{"compound": "ScNbSb", "space_group": "Pnma", "method": "ML-DFT-r2SCAN", "reflectivity for light of wavelength 450 nm [%]": 46.4}
{"compound": "Ti4Nb6Pd15Pt5", "space_group": "R-3m", "method": "ML-DFT-r2SCAN", "reflectivity for light of wavelength 450 nm [%]": 56.9}